Within ML-r²SCAN, the aluminum plutonium oxide Al2Pu2O7 (C2/m) is found to have a static dielectric constant κ of 14.0.

Within ML-r²SCAN, the calcium zirconium oxide Ca2ZrO4 (Pbca) is found to have a static dielectric constant κ of 19.6.